NbSi2P4 in P63/mmc by ML-r2SCAN -> least unscreened plasma energy over polarisations 1.2 eV
orthorhombic NaPb3Te4 in Cmmm, orthorhombic by ML-r2SCAN+rVV10 -> least unscreened plasma energy over polarisations 3.0 eV
hexagonal CaSnIr2Si in P-62m, hexagonal by ML-r2SCAN -> least unscreened plasma energy over polarisations 3.2 eV
hexagonal TiZn2Ni2SnPd2 in P6_3/mmc, hexagonal by ML-r2SCAN -> least unscreened plasma energy over polarisations 3.3 eV
tetragonal Y10As4C3 in I4/mmm, tetragonal by ML-r2SCAN -> least unscreened plasma energy over polarisations 2.1 eV
tetragonal ZrCu2Nb in I-4m2, tetragonal by ML-r2SCAN -> least unscreened plasma energy over polarisations 3.3 eV
monoclinic Zr4CS5 in C2/m, monoclinic by ML-r2SCAN -> least unscreened plasma energy over polarisations 1.8 eV
monoclinic U4CTe2S in P2/m, monoclinic by ML-r2SCAN+rVV10 -> least unscreened plasma energy over polarisations 1.0 eV
hexagonal LaPt2Sc3 in P6/mmm, hexagonal by ML-r2SCAN -> least unscreened plasma energy over polarisations 2.4 eV
tetragonal Mg2CoCu8 in P4/mmm, tetragonal by ML-r2SCAN -> least unscreened plasma energy over polarisations 5.0 eV
La2Ni4AgAs3 in P-4m2 by ML-r2SCAN -> least unscreened plasma energy over polarisations 2.1 eV
cubic GdMgNi4 in F-43m, cubic by ML-r2SCAN -> least unscreened plasma energy over polarisations 3.3 eV
TbHoFe4 in F-43m by ML-r2SCAN -> least unscreened plasma energy over polarisations 3.0 eV
orthorhombic Fe3Sn4Rh9 in Cmmm, orthorhombic by ML-r2SCAN -> least unscreened plasma energy over polarisations 2.7 eV
tetragonal CaGa4Sn6 in I-42m, tetragonal by ML-r2SCAN -> least unscreened plasma energy over polarisations 3.4 eV
orthorhombic Sc3Pd4Ge2Sb2 in Immm, orthorhombic by ML-r2SCAN -> least unscreened plasma energy over polarisations 2.2 eV
trigonal IrAuGe2 in P-3m1, trigonal by ML-r2SCAN -> least unscreened plasma energy over polarisations 4.6 eV
orthorhombic BaSn10Al2 in Fmmm, orthorhombic by ML-r2SCAN -> least unscreened plasma energy over polarisations 3.9 eV
monoclinic Ba4Ga3C5 in C2/m, monoclinic by ML-r2SCAN -> least unscreened plasma energy over polarisations 1.1 eV
monoclinic Ba2CuRh2 in C2/c, monoclinic by ML-r2SCAN -> least unscreened plasma energy over polarisations 1.8 eV
Ba2IrTa3Al4 in P-4m2 by ML-r2SCAN -> least unscreened plasma energy over polarisations 1.3 eV
orthorhombic Y4Pt3Ti in Pmm2, orthorhombic by ML-r2SCAN -> least unscreened plasma energy over polarisations 1.7 eV
triclinic Sr3Cu3Ag6Pt8Au3 in P-1, triclinic by ML-r2SCAN -> least unscreened plasma energy over polarisations 3.2 eV
LaPt3Cu2 in P6/mmm by ML-r2SCAN -> least unscreened plasma energy over polarisations 3.7 eV